Estimates, from a fitted model

For each compound: ML-estimated enthalpy of formation [eV/atom]; ML-estimated Debye temperature [K]; ML-estimated temperature of fusion [K]
N3Ge: 0.36, 511, 822
Y3Tl2Cl11: -2.23, 170, 837
K8GeTe6: -1.04, 147, 963
BaH2Sb2S7: -0.57, 187, 738
HfGe2O6: -2.61, 581, 1816
Y5Sn24: -0.38, 204, 847
Pt2ClIn: -0.57, 160, 1043
Li4YbAs2Cl: -1.25, 300, 1297
ScI3: -1.40, 134, 1009
La2N: -1.07, 251, 1772
Ca3Gd: -0.01, 195, 1072
Rb3S3As: -1.12, 168, 867
ZrI4: -1.01, 113, 707
PdIF9: -1.45, 191, 373
Na1.7898Ag0.0942Ni0.0384O: -1.39, 415, 1100
Nb3CoO8: -2.64, 512, 1738
CoAs2.774P0.146: -0.26, 423, 1273
Zn2Co3Se5: -0.51, 235, 1249
CsF4H3: -2.04, 179, 312
YRu2: -0.26, 263, 2009
RbCeH4: -0.53, 246, 940
Cs4O3 (space group P2_1/m): -1.23, 127, 785
RhF4: -1.55, 258, 519